Within ML-r2SCAN+rVV10, La6SbTe3S2 (space group No. 12) is found to have a formation energy of -2.00 eV atom⁻¹.
Within ML-r2SCAN+U, Mg5Co2O8 (space group No. 9) is found to have a bulk elastic modulus of 170 GPa.
The (101) surface plane of Ca4Ta2InBiO12 (space group No. 4) was studied in ML-GGA-PBEsol, where its E_vac − E_VBM equals 4.97 eV.
the junction between SiGe (Ge content 87.5%) and In0.8125Al0.0625Ga0.125As, pseudomorphic on InAs(001) was studied in ML-HSE06 with spin–orbit coupling (remark: this method failed a lab check), where its conduction band step from Si0.125Ge0.875 to In0.8125Al0.0625Ga0.125As equals -0.06 eV.
Within ML-r2SCAN with HSE06 band edges, a V_O center in NaCd(NO2)3 (space group No. 146) (remark: further charges may be stable) is found to have a trap level Et − Ev (1+/0) of 1.52 eV.
Within ML-r²SCAN, K3AgTaO3F3 (space group No. 107) is found to have an ε∞ (r2SCAN) of 2.84.
The (110) surface plane of CrFe3 (space group No. 139) was studied in ML-RPBE, where its RPBE-calculated hydrogen adsorption energy ΔE_H* equals -0.57 eV.
Within ML-r²SCAN, amorphous B30Fe57Zr13 alloy (remark: a learned potential made the glass; the modulus is about 15% above a fully relaxed glass's) is found to have a Young's modulus of 175 GPa.